Output of a DFT surrogate for materials that may not exist (not first-principles results):

We ran ML-r²SCAN on amorphous Fe83Al8Y4Mg5 (remark: a learned potential made the glass) and found that its formation energy is 0.07 eV/atom.

We ran ML-r²SCAN on HfZr₂O₆ [#12] (at 300 K) and found that its isotopically pure lattice thermal conductivity is 10.4 W/(m K).

We ran ML-r²SCAN on a (101̄1) slab of SbTbMnPt₃ [#160] and found that its adsorption energy of CO by r2SCAN is -1.59 eV.

When Al5CuTeSe7 [P-1] is calculated with ML-r²SCAN, the electron effective mass is 0.32 electron masses.

When a (114) slab of IrPt₆In [#139] is calculated with ML-r²SCAN, the work function is 5.31 eV.

We ran ML-r²SCAN on CsGe₂Sb₃Se₇ [#15] and found that its bulk modulus is 15.1 GPa.

We ran ML-r2SCAN+rVV10 on F-43m ZnTe(111)A on C2/m Ni3Sn4(20-1) (remark: this method failed a lab check) and found that its work of separation is 1.14 J/m².

We ran an ML model of a dielectric-dependent hybrid with spin–orbit coupling on Ba0.5Pb0.5SnO3/La0.5Y0.5Sc0.5In0.5O3 on LaInO3(001) (remark: this method failed a lab check) and found that its electron barrier from the first layer into the second is 3.22 eV.

We ran ML-r²SCAN on the (110) surface of CBi2 [P4/mmm] and found that its adsorption energy of Cl by r2SCAN is -0.85 eV.

When TlCa₂(OH)₇ [#15] is calculated with ML-r²SCAN (remark: without LO-TO splitting), the highest zone-center phonon is 3775 cm⁻¹.

We ran ML-r²SCAN on PbAuOF₅ [#57] and found that its hole mass is 2.85 m_e.

We ran ML-r²SCAN on a (211) slab of Al₃W [#223] and found that its surface energy is 1.48 J/m².

When a Cd₃Al electrode on a-HfSiO₄ is calculated with ML-r²SCAN (remark: a learned potential made the glass), the unrelaxed work of separation is 0.48 J/m².

When RbCoTe₂ [#164] is calculated with ML-r²SCAN, the mean lattice thermal conductivity with one isotope of each element at 300 K by the Boltzmann equation in r2SCAN is 3.9 W/(m K).

We ran ML-r2SCAN with HSE06's shift on amorphous Ta76Ti17Si7 oxide (remark: a learned potential made the glass; this method failed a lab check) and found that its predicted Tauc gap is 4.49 eV.

When a dilute Nb impurity in palladium [#223] is calculated with ML-r²SCAN, the heat of solution from its element is -2.51 eV.

When amorphous Ti39Nb32Ta29 oxide is calculated with ML-r2SCAN+rVV10 (remark: a learned potential made the glass), the density is 5.26 g/cm³.

When the interface of In₀.₃₁₂₅Ga₀.₆₈₇₅As₀.₁₈₇₅Sb₀.₈₁₂₅ with InP grown on GaAs₀.₂₅P₀.₇₅(001) is calculated with ML-HSE06 with spin–orbit coupling (remark: this method failed a lab check), the hole barrier from the first layer into the second is 1.43 eV.

We ran ML-r²SCAN on CuMn5O8 [F-43m] and found that its shear modulus is 45.4 GPa.

When a (001) slab of CuZn₂PS [#11] is calculated with ML-r²SCAN, the ionization energy is 4.60 eV.

When In0.1875Ga0.8125As0.125Sb0.875/Al0.6875Ga0.3125As0.4375Sb0.5625 on In0.6875Ga0.3125As(001) is calculated with ML-HSE06 with spin–orbit coupling (remark: this method failed a lab check), the hole barrier from the first layer into the second is 0.65 eV.

When a-(SnO₂)₀.₄₁₄(ZnO)₀.₄₀₂(Ga₂O₃)₀.₁₈₃ is calculated with ML-r²SCAN (remark: a learned potential made the glass), the static dielectric constant is 13.6.

We ran ML-r2SCAN+rVV10 on Na₅WSbSe₈ [#7] and found that its bulk modulus is 19.1 GPa.

When a (001) slab of Cs₂Rb₃KF₆ [#12] (from the bulk band edges) is calculated with ML-r²SCAN, the ionization energy is 5.53 eV.